Learned estimates of DFT results (not first-principles results):

According to ML-DFT-HSE06, Zn2NaCsF6 in P4/mmm, tetragonal has a predicted band gap of 6.3 eV.
At the ML-DFT-r2SCAN level, a single Ge ↔ Y site swap in Y2GeO5 in C2/c, monoclinic (charge: 0) shows an energy to exchange two nearby atoms of 3.3 eV.
At the ML-DFT-r2SCAN level, the largely disordered AgOs/a-HfO2 interface (remark: a learned potential made the glass; this method failed a lab check) shows an effective work function of 4.2 eV.
According to ML-r2SCAN+rVV10, the KBr(001)/Pb(111) interface (remark: this method failed a lab check) has a work of separation of 0.2 J/m².